| Compound | Symmetry | Method | Interband ε2 (1 eV) |
|---|---|---|---|
| Au5AlMn | P4/mmm | ML-r2SCAN | 40.3 |